Neural-network predictions for possibly hypothetical materials

With ML-DFT (r2SCAN), we obtain for the Nb3Tl/Al2O3 interface, with 7 O/nm² at the interface (remark: a learned potential made the glass) a rigid work of separation of 2.00 J/m^2.

Calculations on a-Ga6Si17S77 with an ML model of a learned potential yield a dens. of 1.90 g/cc.